{"compound": "Ni5Zn2W", "space_group": "No. 38", "system": "neutral missing tungsten atom (v_W), W-rich", "method": "ML-r²SCAN", "E_form [eV]": 1.46}
{"compound": "Bi4IrO9", "space_group": "R3", "system": "neutral O vacancy, O-rich", "method": "ML-r²SCAN", "E_form [eV]": 1.08}
{"compound": "PaP2S6", "space_group": "No. 84", "system": "neutral missing protactinium atom (v_Pa), Pa-rich", "method": "ML-r²SCAN+rVV10", "E_form [eV]": 6.25}
{"compound": "SrTl2Se2", "space_group": "No. 166", "system": "neutral missing selenium atom (v_Se), Se-rich", "method": "ML-r²SCANh", "E_form [eV]": 3.78}